Machine-learning estimates, not calculations

ML-r2SCAN+rVV10 run on rock-salt MgO(100) on a rhombohedral Ba₂NF(10-14) substrate finished: work of separation W_sep = 0.71 J/m2
ML-r2SCAN+rVV10 run on hexagonal Pd₂Si(11-21) on a hexagonal MoS₂(0001) substrate (remark: this method failed a lab check: work of separation) finished: work of separation W_sep = 0.67 J/m2
ML-r2SCAN+rVV10 run on Pnma NiSi(001) on Pm-3m SrMg(100) finished: work of separation W_sep = 2.32 J/m2
ML-r2SCAN+rVV10 run on cubic ScS(100) on a rock-salt CdO(100) substrate (remark: this method failed a lab check: work of separation) finished: work of separation W_sep = 2.23 J/m2
ML-r2SCAN+rVV10 run on P63/mmc Hf(0001) on Pnma CoB(210) finished: work of separation W_sep = 4.9 J/m2
ML-r2SCAN+rVV10 run on D03 Fe₃Si(100) on a cubic SrTiO₃(110) substrate (remark: this method failed a lab check: work of separation) finished: work of separation W_sep = 1.87 J/m2
ML-r2SCAN+rVV10 run on rock salt-type NaF(110)/Mg(0001) interface (remark: this method failed a lab check: a work of adhesion's change between two substrates) finished: work of separation W_sep = 0.51 J/m2
ML-r2SCAN+rVV10 run on fcc Co(110) on a tetragonal SnO(001) substrate (remark: this method failed a lab check: work of separation) finished: work of separation W_sep = 1.47 J/m2
ML-r2SCAN+rVV10 run on Pm-3m PdCu3(110) on Cmcm Fe3Al2Si4(010) finished: work of separation W_sep = 4.02 J/m2
ML-r2SCAN+rVV10 run on B2 TiTc(110) on a hexagonal Ru(10-10) substrate finished: work of separation W_sep = 5.63 J/m2
ML-r2SCAN+rVV10 run on cubic Ba₂MgWO₆(100) on an orthorhombic LaGaO₃(001) substrate finished: work of separation W_sep = 1.54 J/m2
ML-r2SCAN+rVV10 run on rhombohedral La₄Ti₃O₁₂(10-14) on an orthorhombic InPO₄(011) substrate finished: work of separation W_sep = 1.61 J/m2
ML-r2SCAN+rVV10 run on orthorhombic LaScO₃(111) on a perovskite LaLuO₃(100) substrate finished: work of separation W_sep = 1.4 J/m2
ML-r2SCAN+rVV10 run on hexagonal Mo₂GaC(0001) on an orthorhombic GeF₂(101) substrate (remark: this method failed a lab check: work of separation) finished: work of separation W_sep = 1.74 J/m2
ML-r2SCAN+rVV10 run on cubic BeSe(110) on a rhombohedral Sb₂TeSe₂(0001) substrate finished: work of separation W_sep = 0.25 J/m2
ML-r2SCAN+rVV10 run on β′-TaRu(101) on a cubic PbTe(110) substrate (remark: this method failed a lab check: work of separation) finished: work of separation W_sep = 1.66 J/m2
ML-r2SCAN+rVV10 run on tetragonal Hf₂Si(101) on a hexagonal Re(10-10) substrate finished: work of separation W_sep = 4.39 J/m2
ML-r2SCAN+rVV10 run on FeB-type ZrGe(010) on a c-BN(100) substrate (remark: this method failed a lab check: work of separation) finished: work of separation W_sep = 2.56 J/m2
ML-r2SCAN+rVV10 run on hexagonal Sc₅Si₃(0001) on a rhombohedral NaErS₂(0001) substrate (remark: this method failed a lab check: work of separation) finished: work of separation W_sep = 1.61 J/m2
ML-r2SCAN+rVV10 run on P-6m2 WN(0001) on P-6m2 ZrTe(10-11) finished: work of separation W_sep = 4.06 J/m2
ML-r2SCAN+rVV10 run on orthorhombic Sn₂S₃(001) on a rhombohedral RbLaS₂(0001) substrate finished: work of separation W_sep = 0.25 J/m2
ML-r2SCAN+rVV10 run on rhombohedral BaNiF₆(10-10) on a monoclinic HfZrO₄(001) [ferroelectric hafnia (100)] substrate finished: work of separation W_sep = 1.24 J/m2
ML-r2SCAN+rVV10 run on cubic HfW₂(110) on an α-Ti₃AlC₂(0001) substrate finished: work of separation W_sep = 4.54 J/m2
ML-r2SCAN+rVV10 run on orthorhombic CaZrO₃(010) on a tetragonal Ba₂HfS₄(001) substrate finished: work of separation W_sep = 0.81 J/m2
ML-r2SCAN+rVV10 run on P63/mmc Ru(0001) on Cmcm Nb2B3(111) finished: work of separation W_sep = 4.49 J/m2
ML-r2SCAN+rVV10 run on orthorhombic Nb₃B₄(001) on an orthorhombic CaTi₂O₄(010) substrate finished: work of separation W_sep = 3.88 J/m2
ML-r2SCAN+rVV10 run on cubic LaRh₂(110) on a CsCl-type ThTe(110) substrate finished: work of separation W_sep = 3.2 J/m2
ML-r2SCAN+rVV10 run on WC-type ZrTe(11-20) on an orthorhombic ZnGeN₂(100) substrate (remark: this method failed a lab check: work of separation) finished: work of separation W_sep = 2.05 J/m2
ML-r2SCAN+rVV10 run on hexagonal LiPd(10-10) on a trigonal CaCd₂P₂(10-11) substrate (remark: this method failed a lab check: work of separation) finished: work of separation W_sep = 1.93 J/m2
ML-r2SCAN+rVV10 run on tetragonal Cr₅B₃(101) on a hexagonal Tm(0001) substrate finished: work of separation W_sep = 4.26 J/m2
ML-r2SCAN+rVV10 run on HfO₂(111) (baddeleyite type)/In(101) interface (remark: this method failed a lab check: a work of adhesion's change between two substrates) finished: work of separation W_sep = 0.55 J/m2
ML-r2SCAN+rVV10 run on Mg-terminated cubic perovskite-type KMgF₃(001)/Cu(111) interface (remark: this method failed a lab check: a work of adhesion's change between two substrates) finished: work of separation W_sep = 0.47 J/m2